- lithium barium neptunium selenide (Li3Ba2NpSe6) [C2/m]: ML-r2SCAN+rVV10 shifted to the HSE06 gap refractive index n (λ → ∞) 2.60
- K4Ba2Sr2Cl3F9 [Cmcm]: ML-r2SCAN shifted to the HSE06 gap refractive index n (λ → ∞) 1.513
- KNa3U4Nb2Mo2O25 [C2]: ML-r2SCAN shifted to the HSE06 gap + spin-orbit coupling refractive index n (λ → ∞) 1.99
- RbLiSeS4 [P31c]: ML-r2SCAN shifted to the HSE06 gap refractive index n (λ → ∞) 2.09
- rubidium platinum sulfide (Rb2Pt3S4) [Fmmm]: ML-r2SCAN+rVV10 shifted to the HSE06 gap refractive index n (λ → ∞) 2.51
- calcium indium arsenide (CaIn2As2) [P6_3/mmc]: ML-r2SCAN+rVV10 shifted to the HSE06 gap refractive index n (λ → ∞) 3.40
- Zn4GaFe3Bi2O13 [I-4]: ML-r2SCAN+U shifted to the HSE06 gap refractive index n (λ → ∞) 2.15
- Ca3Te2Se [P-3m1]: ML-r2SCAN+rVV10 shifted to the HSE06 gap refractive index n (λ → ∞) 2.37
- Te2S3 [C2]: ML-r2SCAN+rVV10 shifted to the HSE06 gap refractive index n (λ → ∞) 3.19
- HgH4TeO6 [Pna21]: ML-r2SCAN+rVV10 shifted to the HSE06 gap refractive index n (λ → ∞) 1.80
- potassium selenide (K2Se2) [P-62m]: ML-r2SCAN+rVV10 shifted to the HSE06 gap refractive index n (λ → ∞) 1.91
- strontium magnesium aluminum nitride (Sr7Mg14AlN15) [I4/mmm]: ML-r2SCAN shifted to the HSE06 gap refractive index n (λ → ∞) 2.22